Within ML-r2SCAN meta-GGA, Li3YMn2Ti2N6 (Cm) is found to have a shear modulus of 79 GPa. Within ML-r²SCAN with hybrid band edges, a-Ga$_{0.9}$Hf$_{0.1}$O$_{1.13}$N$_{0.28}$/InP (remark: a learned potential made the glass; this method failed a lab check) is found to have an electron barrier of 0.70 eV. P21/m ZrSe3(001) on P63/mmc WSe2(0001) was studied in ML-r²SCAN+rVV10 (remark: this method failed a lab check), where its work of separation equals 0.31 J/m². A (0001)-oriented surface of La$_6$TeO$_{12}$ (R3) was studied in ML-r2SCAN meta-GGA, where its surface energy equals 0.78 J/m2. Within ML-r²SCAN+rVV10, MgMn3S4 (P-4m2) (at 300 K) is found to have an isotopically pure lattice thermal conductivity of 14.7 W/(m K). Ta48Ge15S (P1) was studied in ML-r2SCAN meta-GGA (remark: without LO-TO splitting), where its top optical phonon equals 291 cm-1. the Sr(111)/Zr-terminated CaZrO$_3$(010) interface was studied in ML-r²SCAN+rVV10 (remark: this method failed a lab check), where its work of separation equals 1.25 J/m². Sr in dilute solid solution in W (Pm-3n) was studied in ML-r2SCAN meta-GGA, where its heat of solution from its element equals 6.52 eV. Within ML-r²SCAN with HSE06 band edges, an YZn/6H-SiC(000-1) Schottky contact (remark: this method failed a lab check) is found to have an electron barrier of 1.87 eV. amorphous Ga15Si4Te65Se16 was studied in ML-HSE06 hybrid DFT (remark: a learned potential made the glass), where its estimated gap without tail states equals 1.36 eV. a-Si$_{0.53}$Sc$_{0.26}$Ta$_{0.21}$O$_x$N$_y$ (N/(N+O) = 0.25) was studied in ML-r2SCAN meta-GGA (remark: a learned potential made the glass), where its formation energy equals -2.58 eV/atom. Cs$_6$Mn$_4$Ni$_3$F$_{25}$ (R-3m) was studied in ML-r²SCAN+U, where its shear modulus equals 21.0 GPa. A (131)-oriented surface of U$_6$Si$_5$N (C2/m) was studied in ML-RPBE, where its adsorption energy of N by RPBE equals -1.66 eV. Within ML-r²SCAN+U, Cu$_2$Co$_3$O$_5$ (R3m) (remark: without LO-TO splitting) is found to have a top optical phonon of 648 cm-1. a-Al$_{0.8}$Si$_{0.2}$N$_{1.07}$/1L WS$_2$ was studied in ML-r²SCAN with hybrid band edges (remark: a learned potential made the glass; this method failed a lab check), where its electron barrier equals 1.18 eV. Within ML-r2SCAN meta-GGA, a (2-1-11)-oriented surface of NaTi$_3$Se$_6$ (P-31m) is found to have a work function of 4.87 eV. Within ML-r2SCAN meta-GGA, S in dilute solid solution in Cr (Im-3m) is found to have a heat of solution from its element of 1.29 eV. cubic SiGe(110) covered by rhombohedral RbSmS$_2$(10-11) was studied in ML-r²SCAN+rVV10 with HSE06 band edges (remark: 4f levels left out), where its valence offset (film less substrate) equals -1.98 eV. Te$_2$Br$_2$ (Aea2) was studied in ML-r²SCAN+rVV10, where its mean electron mass equals 0.60 m_e. Within ML-RPBE, a (11-20)-oriented surface of CoPd$_2$Pt (P-6m2) is found to have an adsorption energy of N by RPBE of 0.43 eV. (Ti,U)O$_x$-inserted amorphous SiO$_2$/HfO$_2$ (inserted cations: 50% Ti, 50% U) was studied in ML-r2SCAN meta-GGA (remark: a learned potential made the glass; this method failed a lab check; the HfO2 is largely crystalline), where its threshold shift equals -0.208 V. Within an ML model of a dielectric-dependent hybrid+SOC, CaZr0.25Ti0.75O3/KNbO3 on AgTa0.25Nb0.75O3(001) (remark: this method failed a lab check) is found to have a hole barrier from the first layer into the second of -0.12 eV. Within ML-r2SCAN meta-GGA, (La,Bi)O$_x$-inserted amorphous SiO$_2$/HfO$_2$ (inserted cations: 75% La, 25% Bi) (remark: a learned potential made the glass; this method failed a lab check; the HfO2 is largely crystalline) is found to have a threshold shift of -0.710 V. A (121)-oriented surface of Ba$_6$MgCu$_2$ (Immm) was studied in ML-r2SCAN meta-GGA, where its work function equals 2.40 eV.